The numbers that follow are not calculations or measurements: all are machine-learned estimates of what the specified method would give. Some random noise has been added.

We consider Sn(100) on ZnWO4(010) (wolframite structure) with 3.3 S atoms per square nanometre where the two meet (remark: this method failed a lab check: a work of adhesion's change between two substrates), for which the estimated r2SCAN+rVV10 interfacial work of separation is 0.7 J/m².
The relaxed separation energy per unit area that estimated r2SCAN+rVV10 assigns to Y-ended aluminium diboride-type YB2(11-21) coated with RuAl(110), with N at 3.5 atoms per nm² at the boundary (remark: this method has passed no lab check, and failed one on pairs that react) is 1.7 J/m².
Property: film-substrate work of separation (including relaxation, with the impurity remaining on the surface where it is more stable); system: the Sn(100)/rhombohedral trifluoride-type AlF3(11-20) interface with 1 ML of S (remark: this method failed a lab check: a work of adhesion's change between two substrates); estimated r2SCAN+rVV10 value: 0.1 J/m².
If you need the relaxed work of separation (impurity left on the energetically preferred surface) for Cu(111) deposited over H at a coverage of 1/2 ML on N-ended TaN(10-12) (tungsten carbide structure) (remark: this method has passed no lab check, and failed one on pairs that react), estimated r2SCAN+rVV10 gives 1.37 J/m2.
The estimated r2SCAN number for the film-substrate work of separation (including relaxation, with the impurity remaining on the surface where it is more stable) of the NiAl(110)/B-ended aluminium diboride-type YB2(0001) interface after the addition of Cl at a coverage of 0.81 ML (remark: not checked against measurements) is about 1.1 J/m2.
The estimated r2SCAN+rVV10 data give the relaxed separation energy per unit area for the interface between Ti(0001) and rutile-type SnO2(110) containing O at an areal density of 2.3 nm^-2 (remark: this method failed a lab check: a work of adhesion's change between two substrates) as 5.86 J/m².
Q: What is the estimated r2SCAN+rVV10 interfacial work of separation (both surfaces relaxed, impurity retained by the one that binds it more strongly) for the In(101)/Al-ended 211 MAX-type V2AlC(0001) stack with B impurities at 3.1e14 cm⁻² between the layers (remark: this method has passed no lab check, and failed one on pairs that react)? A: about 1.44 J/m2.
Entry for the Cu(111)/Pd2Si(10-11) (Fe2P structure) stack with Al at a dose of 9.4e14 cm^-2 between the layers (remark: this method has passed no lab check, and failed one on pairs that react): estimated r2SCAN+rVV10 relaxed work of separation = 3.0 J/m2.
If you need the relaxed work of separation (impurity left on the energetically preferred surface) for Ir(111) deposited over a sheet density of 2.1e14 H atoms per cm² on HfO2(111) (baddeleyite structure) (remark: this method failed a lab check: a work of adhesion's change between two substrates), estimated r2SCAN+rVV10 gives 1.1 J/m2.
Density functional theory with estimated r2SCAN+rVV10 puts the relaxed work of adhesion for the Pb(111)/MoSi2(001) (molybdenum disilicide structure) boundary decorated with F at an areal density of 5.9 nm^-2 (remark: this method has passed no lab check, and failed one on pairs that react) at 0.92 J/m².
Question: For the Cu3Au(111)/TiSi2(111) (C49 structure) junction incorporating 0.12 ML of Mn (remark: not checked against measurements), what is the relaxed work of adhesion in estimated r2SCAN? Answer: 2.1 J/m2.
In this work, the relaxed separation work (lower of the values for leaving the impurity on the film or on the substrate) for Bi(0001)/tugarinovite-type MoO2(-101) with an amount of Cl equivalent to 0.62 ML between film and substrate (remark: not checked against measurements) at the estimated r2SCAN level is 0.0 J/m2.
With estimated r2SCAN+rVV10, the relaxed separation work for Nb(110) on Ta-ended tungsten carbide-type TaN(0001) with H impurities at 5.2e14 cm⁻² where the two meet (remark: this method has passed no lab check, and failed one on pairs that react) is 4.5 J/m2.
Within estimated r2SCAN+rVV10, the impurity-modified work of separation for Rh(111) on ZrO2(-111) (baddeleyite structure) with Cr at an areal density of 11.3 nm^-2 trapped beneath the film (remark: this method failed a lab check: a work of adhesion's change between two substrates) comes to about 2.4 J/m².
The predicted relaxed adhesion energy (work per area to split the interface, minimized over which surface keeps the impurity) for Y(0001) in contact with MgO(001) (rock salt structure) across an interface containing 5.1 atoms/nm² of F (remark: this method failed a lab check: a work of adhesion's change between two substrates), using estimated r2SCAN+rVV10, is 0.85 J/m2.
Method: estimated r2SCAN; property: relaxed adhesion energy (work per area to split the interface, minimized over which surface keeps the impurity); structure: a film of Pb(111) on molybdenum disilicide-type MoSi2(001) with 2.9e14 S atoms per square centimetre at the interface (remark: not checked against measurements); value: 0.6 J/m2.
